Machine-learning estimates, not calculations

## I4/mmm Y2BiO2(001) on Fd-3m MgIn2S4(100)
ML-estimated r2SCAN+rVV10 results
remark: this method failed a lab check: work of separation
work of separation: 2.82 J m-2

## hexagonal Co(10-10)/CrB(021) interface
ML-estimated r2SCAN+rVV10 results
work of separation: 5.77 J m-2